Surrogate-model predictions

Calculations on the Pt (111)–Ta2C (01−12) interface with ML-r²SCAN+rVV10 (remark: this method has passed no lab check, and failed one on pairs that react) yield an interfacial cleavage energy of 5 J m-2.
Calculations on a Mo2N (100)/NiB (010) stack with ML-r²SCAN+rVV10 yield a work of separation (WoS) of 4.1 J m-2.
Calculations on the Zr (0001)–CaTiO3 (001) interface with ML-r²SCAN+rVV10 (remark: this method failed a lab check: a work of adhesion's change between two substrates) yield an interfacial cleavage energy of 2.4 J m-2.
Calculations on a cubic TaN (100)/TbZn (100) stack with ML-r²SCAN+rVV10 yield a work of separation (WoS) of 2.8 J m-2.
Calculations on I-4 ZnIn2Se4(001) on F-43m AlP(110) with ML-r²SCAN+rVV10 yield a work of separation (WoS) of 0.8 J m-2.
Calculations on a VTc (110)/δ-NbN (100) stack with ML-r²SCAN+rVV10 yield a work of separation (WoS) of 3.6 J m-2.
With ML-r²SCAN+rVV10, we obtain for a PdAs2 (100)/LiI (100) stack (remark: this method failed a lab check: work of separation) a work of separation (WoS) of 0.5 J m-2.
With ML-r²SCAN+rVV10, we obtain for a Tc (0001)/AgI (110) stack (remark: this method failed a lab check: work of separation) a work of separation (WoS) of 1.2 J m-2.
With ML-r²SCAN+rVV10, we obtain for an YB4 (100)/SnSe (100) (Pnma) stack (remark: this method failed a lab check: work of separation) a work of separation (WoS) of 1.2 J m-2.
Calculations on a Zr2Ni (110)/Ta5N6 (0001) stack with ML-r²SCAN+rVV10 yield a work of separation (WoS) of 4.8 J m-2.
Calculations on P63/mmc Zr(0001) on P63/mmc Tb(0001) with ML-r²SCAN+rVV10 yield a work of separation (WoS) of 2.7 J m-2.
Calculations on Ca(111) on ZrO2(001) (tetragonal zirconia structure) with ML-r²SCAN+rVV10 (remark: this method failed a lab check: a work of adhesion's change between two substrates) yield an interfacial cleavage energy of 1.6 J m-2.
With ML-r²SCAN+rVV10, we obtain for C2/m Ni3Sn4(100) on P21/c ZnAs2(100) (remark: this method failed a lab check: work of separation) a work of separation (WoS) of 1.7 J m-2.
With ML-r²SCAN+rVV10, we obtain for an Ac (110)/Sn (110) stack a work of separation (WoS) of 2.2 J m-2.
With ML-r²SCAN+rVV10, we obtain for a Cr3C (001)/Ag2BaS2 (10-11) stack (remark: this method failed a lab check: work of separation) a work of separation (WoS) of 1.9 J m-2.
Calculations on a Cu (100)/Nb (100) stack with ML-r²SCAN+rVV10 yield a work of separation (WoS) of 3.4 J m-2.